These calculated values have been blurred a little, so none is exact.

If you need the energy barrier for migration within the (0 0 1) plane for As migration by the interstitial mechanism in SiC (P63mc, 4H, charge +3), approximate r2SCAN meta-GGA gives 2.3 eV.
At the approximate HSE06 hybrid DFT level, the metastable (-1/-2) CTL below the CBM for a vacancy–Y defect pair ($\mathrm{v_{O}}$–$\mathrm{Y_{Zr}}$) in ordered Hf$_{0.5}$Zr$_{0.5}$O$_{2}$ (#7, chemically ordered alloy) is about 0.3 eV.
Approximate HSE06 hybrid DFT puts the bulk-to-interface segregation energy ΔE$_{seg}$ (Al$_{0.25}$Ga$_{0.75}$N bulk reference) for the Mg-for-Al or Mg-for-Ga substitution at the heterointerface of Al$_{0.25}$Ga$_{0.75}$N on (0001)-oriented GaN (2.85·10¹⁴ at./cm²) at about 0.03 eV.
The approximate HSE06 hybrid DFT functional places the binding energy (positive if bound) for neutral defects for a H–Nb defect pair ($\mathrm{H_{i}}$–$\mathrm{Nb_{Ti}}$) in rutile titanium dioxide (remark: sensitive to the host's soft mode) at 0.49 eV.
Within the approximate r2SCAN meta-GGA approximation, the energy of vacancy formation for $\mathrm{v_{Al}}$-mediated $\mathrm{Pt_{Al}}$ diffusion in Al (aluminum) takes the value 0.49 eV.
